Estimates from a network trained on simulations for possibly hypothetical materials (not simulated directly)

With ML-DFT (r2SCAN), we obtain for amorphous SiO2/HfO2 with an oxide layer of 50% Po and 50% Ta (remark: a learned potential made the glass; this method failed a lab check; the HfO2 is largely crystalline) a Vth shift of -0.803 V. Calculations on amorphous SiO2/HfO2 with an oxide layer of 50% Ga and 50% Mo with ML-DFT (r2SCAN) (remark: a learned potential made the glass; this method failed a lab check; the HfO2 is largely crystalline) yield a Vth shift of -0.018 V. Calculations on a-SiO2/(Mg,W)Ox/a-HfO2 (Mg:W = 50:50 in the interlayer) with ML-DFT (r2SCAN) (remark: a learned potential made the glass; this method failed a lab check; the HfO2 is largely crystalline) yield a Vth shift of -0.200 V. With ML-DFT (r2SCAN), we obtain for (Gd,Dy)Ox-inserted amorphous SiO2/HfO2 at a cation dose of 3.6×10¹⁴ cm⁻² (50% Gd, 50% Dy) (remark: a learned potential made the glass; this method failed a lab check; the HfO2 is largely crystalline) a Vth shift of -0.414 V. Calculations on a-SiO2/(Ho,W)Ox/a-HfO2 (Ho:W = 50:50 in the interlayer) with ML-DFT (r2SCAN) (remark: a learned potential made the glass; this method failed a lab check; the HfO2 is largely crystalline) yield a Vth shift of -0.187 V. With ML-DFT (r2SCAN), we obtain for amorphous SiO2/HfO2 with an oxide layer of 75% Pr and 25% Lu (remark: a learned potential made the glass; this method failed a lab check; the HfO2 is largely crystalline) a Vth shift of -0.523 V. With ML-DFT (r2SCAN), we obtain for amorphous SiO2/HfO2 with an oxide layer of 75% Pm and 25% Eu (remark: a learned potential made the glass; this method failed a lab check; the HfO2 is largely crystalline) a Vth shift of -0.519 V. With ML-DFT (r2SCAN), we obtain for a-SiO2/(Pr,Pm)Ox/a-HfO2 (Pr:Pm = 75:25 in the interlayer) (remark: a learned potential made the glass; this method failed a lab check; the HfO2 is largely crystalline) a Vth shift of -0.602 V. With ML-DFT (r2SCAN), we obtain for a-SiO2/(Lu,Sr)Ox/a-HfO2 (Lu:Sr = 75:25 in the interlayer) (remark: a learned potential made the glass; this method failed a lab check; the HfO2 is largely crystalline) a Vth shift of -0.497 V. With ML-DFT (r2SCAN), we obtain for a-SiO2/(Nb,Rb)Ox/a-HfO2 (Nb:Rb = 50:50 in the interlayer) (remark: a learned potential made the glass; this method failed a lab check; the HfO2 is largely crystalline) a Vth shift of -1.202 V. Calculations on a-SiO2/(Gd,Sc)Ox/a-HfO2 (Gd:Sc = 75:25 in the interlayer) with ML-DFT (r2SCAN) (remark: a learned potential made the glass; this method failed a lab check; the HfO2 is largely crystalline) yield a Vth shift of -0.380 V. Calculations on a-SiO2/(Li,Y)Ox/a-HfO2 (Li:Y = 75:25 in the interlayer) with ML-DFT (r2SCAN) (remark: a learned potential made the glass; this method failed a lab check; the HfO2 is largely crystalline) yield a Vth shift of -0.757 V. Calculations on a-SiO2/(Nb,Ti)Ox/a-HfO2 (Nb:Ti = 75:25 in the interlayer) with ML-DFT (r2SCAN) (remark: a learned potential made the glass; this method failed a lab check; the HfO2 is largely crystalline) yield a Vth shift of -0.198 V. Calculations on a-SiO2/(Li,Tl)Ox/a-HfO2 (Li:Tl = 50:50 in the interlayer) with ML-DFT (r2SCAN) (remark: a learned potential made the glass; this method failed a lab check; the HfO2 is largely crystalline) yield a Vth shift of -1.087 V. Calculations on amorphous SiO2/HfO2 with an oxide layer of 50% Tb and 50% Sr with ML-DFT (r2SCAN) (remark: a learned potential made the glass; this method failed a lab check; the HfO2 is largely crystalline) yield a Vth shift of -0.844 V. With ML-DFT (r2SCAN), we obtain for a-SiO2/(Pm,Ce)Ox/a-HfO2 (Pm:Ce = 75:25 in the interlayer) (remark: a learned potential made the glass; this method failed a lab check; the HfO2 is largely crystalline) a Vth shift of -0.526 V.